Surrogate-model predictions

Q: What does ML-predicted HSE06 give for interstitial H next to interstitial N in rutile SnO2 (space group P42/mnm) (remark: shallow levels aren't counted)?
A: The (+3/+2) level relative to the valence band maximum is 0.76 eV.

Q: What does ML-predicted HSE06 give for Zn on Ge's site next to interstitial Fe in zinc-blende SiGe (space group F-43m) (an ordered alloy) (remark: shallow levels aren't counted)?
A: The (0/-1) level relative to the valence band maximum is 0.21 eV.

Q: What does surrogate HSE06 give for O on P's site next to a vacancy of In in zinc-blende InP (space group F-43m) (remark: shallow levels aren't counted)?
A: The (0/-1) level relative to the valence band maximum is 0.43 eV.

Q: What does ML-estimated HSE06 give for a F–Ge defect pair (F(i)–Ge(Be)) in wurtzite BeO (space group P6_3mc)?
A: The binding energy of the complex (energy cost of separating the pair) for Ge(Be)^× + F(i)′ ⇌ (Ge(Be)-F(i))′ is 0.91 eV.

Task: estimate the estimated HSE06 result for a Se–Se defect pair (SeO–SeO) in wurtzite ZnO.
Answer: binding energy of the complex (energy cost of separating the pair) for Se(O)^• + Se(O)^• ⇌ (Se(O)-Se(O))^•• 1.1 eV

Q: What does ML-estimated r²SCAN give for As migration by the interstitial mechanism in SiC (space group F-43m) (3C, charge -1)?
A: The migration barrier is 1.83 eV.

Q: What does surrogate HSE06 give for a Ta–Se defect pair (TaHf–SeO) in monoclinic HfO2?
A: The binding energy of the complex (energy cost of separating the pair) for Se(O)^× + Ta(Hf)^× ⇌ (Se(O)-Ta(Hf))^× is 0.4 eV.

Task: estimate the ML-HSE06 result for V(Al)-mediated B(Al) diffusion in zinc-blende AlAs (space group F-43m) (triply negative).
Answer: migration barrier 2.25 eV

Q: What does ML-predicted r²SCAN give for interstitial O (O(i)) diffusion in zinc-blende GaAs (space group F-43m) (net charge 0)?
A: The migration barrier is 1.96 eV.

Q: What does ML-predicted HSE06 give for a Sr–O defect pair (SrB–ON) in h-BN?
A: The binding energy of the complex (energy cost of separating the pair) for O(N)^× + Sr(B)′ ⇌ (O(N)-Sr(B))′ is 4.12 eV.

Task: estimate the ML-HSE06 result for a Mg–Ag defect pair (MgGa–AgZn) in InGaZnO4 (space group P2/m) (an ordered alloy) (remark: shallow levels aren't counted).
Answer: (-1/-2) level relative to the valence band maximum 1.39 eV

Task: estimate the ML-estimated HSE06 result for a Cu–S defect pair (Cu(i)–S(O)) in baddeleyite (ZrO2).
Answer: binding energy of the complex (energy cost of separating the pair) for S(O)^× + Cu(i)^• ⇌ (S(O)-Cu(i))^• 0.63 eV

Task: estimate the ML-predicted HSE06 result for Nb on Sn's site next to S on O's site in alpha-SnO (space group P4/nmm).
Answer: binding energy of the complex (energy cost of separating the pair) for neutral pair from neutral constituents 0.03 eV

Task: estimate the ML-HSE06 result for a Sb–La defect pair (SbGa–LaGa) in β-Ga2O3.
Answer: binding energy of the complex (energy cost of separating the pair) for neutral pair from neutral constituents 0.14 eV

Q: What does ML-estimated HSE06 give for a Sn–Sc defect pair (SnSi–ScSi) in Si-I (remark: shallow levels aren't counted)?
A: The (+1/0) level relative to the valence band maximum is 0.28 eV.

Task: estimate the surrogate HSE06 result for a Te–Mg defect pair (TeO–MgLa) in A-La2O3.
Answer: binding energy of the complex (energy cost of separating the pair) for neutral pair from neutral constituents 2.25 eV